Properties predicted by machine learning for materials that may not exist (not first-principles results):

Within ML-r2SCAN meta-GGA, InS [Pnnm, No. 58] is found to have a high-frequency dielectric constant of 8.1.